Neural-network predictions for real and hypothetical materials (not calculations):

Calculations on a-SiO₂–BaO (85 mol% SiO₂, 15 mol% BaO) with ML-DFT (r2SCAN) (remark: a learned potential made the glass) yield a low-frequency dielectric constant of 5.71.

Calculations on amorphous Si97Mg3 oxynitride with 38% N with ML-DFT (r2SCAN) (remark: a learned potential made the glass) yield a low-frequency dielectric constant of 5.72.

Calculations on a-Sn₄₆Ge₁₈Te₃₆ (at.%) with ML-DFT (r2SCAN) (remark: a learned potential made the glass) yield a low-frequency dielectric constant of 37.0.

Calculations on amorphous Si58Zr42 oxynitride with 20% N with ML-DFT (r2SCAN) (remark: a learned potential made the glass) yield a low-frequency dielectric constant of 11.2.

With ML-DFT (r2SCAN), we obtain for a-Al₂O₃–La₂O₃ (79 mol% Al₂O₃, 21 mol% La₂O₃) (remark: a learned potential made the glass) a low-frequency dielectric constant of 12.1.

With ML-DFT (r2SCAN), we obtain for a-(SnO₂)₀.₅₈₉(Ga₂O₃)₀.₂₂₇(ZnO)₀.₁₈₄ (remark: a learned potential made the glass) a low-frequency dielectric constant of 13.6.

Calculations on amorphous Hf43Ta35Al11Zr11 oxide with ML-DFT (r2SCAN) (remark: a learned potential made the glass) yield a low-frequency dielectric constant of 18.1.

Calculations on a-(ZnO)₀.₆₈₇(B₂O₃)₀.₁₃₅(P₂O₅)₀.₀₉₂(GeO₂)₀.₀₈₆ with ML-DFT (r2SCAN) (remark: a learned potential made the glass) yield a low-frequency dielectric constant of 8.7.

Calculations on a-(SiO₂)₀.₄₇₁(SnO₂)₀.₃₇₉(In₂O₃)₀.₁₄₉ with ML-DFT (r2SCAN) (remark: a learned potential made the glass) yield a low-frequency dielectric constant of 9.8.

Calculations on a-In₁₇Al₁₆Zn₃Te₆₄ (at.%) with ML-DFT (r2SCAN) (remark: a learned potential made the glass) yield a low-frequency dielectric constant of 17.4.

With ML-DFT (r2SCAN), we obtain for a-(Ta₂O₅)₀.₄₂₇(SiO₂)₀.₄₇₃(Al₂O₃)₀.₀₉₉ (remark: a learned potential made the glass) a low-frequency dielectric constant of 10.2.

With ML-DFT (r2SCAN), we obtain for a-Al₁₇S₈₃ (at.%) (remark: a learned potential made the glass) a low-frequency dielectric constant of 5.94.

Calculations on a-Sn₀.₄₆La₀.₄₅B₀.₀₉O₁.₆N₀.₀₈ with ML-DFT (r2SCAN) (remark: a learned potential made the glass) yield a low-frequency dielectric constant of 18.9.

Calculations on amorphous Si97Al3 oxynitride with 85% N with ML-DFT (r2SCAN) (remark: a learned potential made the glass) yield a low-frequency dielectric constant of 8.0.

Calculations on amorphous B44Si45H6N5 at 1.614 g/cm³ with ML-DFT (r2SCAN) (remark: a learned potential made the glass) yield a low-frequency dielectric constant of 12.6.

With ML-DFT (r2SCAN), we obtain for a-P₂O₅–TeO₂–ZnO (61.3 mol% P₂O₅, 27.4 mol% TeO₂, 11.3 mol% ZnO) (remark: a learned potential made the glass) a low-frequency dielectric constant of 8.3.

With ML-DFT (r2SCAN), we obtain for a-(SiO₂)₀.₅₆(ZrO₂)₀.₁₉(CaO)₀.₁₃(ZnO)₀.₁₂ (remark: a learned potential made the glass) a low-frequency dielectric constant of 8.4.

Calculations on a-Ga₃₅W₇Si₆Sb₅₂ (at.%) with ML-DFT (r2SCAN) (remark: a learned potential made the glass) yield a low-frequency dielectric constant of 23.6.

With ML-DFT (r2SCAN), we obtain for amorphous Zr51Ta25Al24 oxide (remark: a learned potential made the glass) a low-frequency dielectric constant of 18.9.

Calculations on amorphous Ta37S26Te37 with ML-DFT (r2SCAN) (remark: a learned potential made the glass) yield a low-frequency dielectric constant of 19.7.

Calculations on a-(Ga₂O₃)₀.₅₃₈(Bi₂O₃)₀.₁₇₁(TiO₂)₀.₂₉₁ with ML-DFT (r2SCAN) (remark: a learned potential made the glass) yield a low-frequency dielectric constant of 16.6.

Calculations on amorphous Cr74Y26 oxide with ML-DFT (r2SCAN) (remark: a learned potential made the glass) yield a low-frequency dielectric constant of 12.6.

Calculations on a-(WO₃)₀.₃₃₇(SnO₂)₀.₃₁₅(In₂O₃)₀.₁₂₄(MgO)₀.₂₂₅ with ML-DFT (r2SCAN) (remark: a learned potential made the glass) yield a low-frequency dielectric constant of 13.7.

With ML-DFT (r2SCAN), we obtain for a-SnO₂–Ga₂O₃–TeO₂ (96.4 mol% SnO₂, 1.5 mol% Ga₂O₃, 2 mol% TeO₂) (remark: a learned potential made the glass) a low-frequency dielectric constant of 14.7.

Calculations on a-(HfO₂)₀.₇₈(Al₂O₃)₀.₁₄(Sc₂O₃)₀.₀₇₉ with ML-DFT (r2SCAN) (remark: a learned potential made the glass) yield a low-frequency dielectric constant of 17.1.

With ML-DFT (r2SCAN), we obtain for a-Bi₂O₃–SiO₂ (69.5 mol% Bi₂O₃, 30.5 mol% SiO₂) (remark: a learned potential made the glass) a low-frequency dielectric constant of 23.0.

With ML-DFT (r2SCAN), we obtain for a-HfO₂–Al₂O₃–SrO (86.9 mol% HfO₂, 4.7 mol% Al₂O₃, 8.4 mol% SrO) (remark: a learned potential made the glass) a low-frequency dielectric constant of 17.5.

Calculations on a-HfO₂–Ta₂O₅–SiO₂ (85.4 mol% HfO₂, 8.1 mol% Ta₂O₅, 6.5 mol% SiO₂) with ML-DFT (r2SCAN) (remark: a learned potential made the glass) yield a low-frequency dielectric constant of 18.0.

With ML-DFT (r2SCAN), we obtain for a-(SiO₂)₀.₇₂₆(Al₂O₃)₀.₂₄₂(K₂O)₀.₀₃₂ (remark: a learned potential made the glass) a low-frequency dielectric constant of 5.18.

With ML-DFT (r2SCAN), we obtain for a-(La₂O₃)₀.₄₃₂(TeO₂)₀.₄₈₅(Y₂O₃)₀.₀₈₃ (remark: a learned potential made the glass) a low-frequency dielectric constant of 19.6.

With ML-DFT (r2SCAN), we obtain for non-crystalline ZnWGaOx (Zn:W:Ga = 68:25:7) (remark: a learned potential made the glass) a low-frequency dielectric constant of 12.7.

Calculations on amorphous Ge17In10Te73 with ML-DFT (r2SCAN) (remark: a learned potential made the glass) yield a low-frequency dielectric constant of 29.5.